Estimates, from a fitted model

For each compound: ML-estimated volume per atom [Å³ per atom]; ML-estimated modulus of compression [gigapascals]; ML-estimated rigidity modulus [GPa]; ML-estimated Debye temperature [K]; ML-estimated Young's modulus [GPa]
NaGaS2O8, 11.87 42.7 31.1 435 74
Tl2Mo15S19, 19.14 62 25.7 240 65
Cs3SH, 37.6 12.4 6.9 124 17.5
Na4HgN2, 18.38 41.5 22.9 296 56
EuF3Pd (Pm-3m), 14.82 81 27.4 260 71
Mg3V4H20C4N2O12, 9.17 39.9 22.8 469 58
FeBH6I4Ag2F5, 18.28 16.3 6.2 149 16.2
ScAl10Ru2, 15.79 120 73 492 181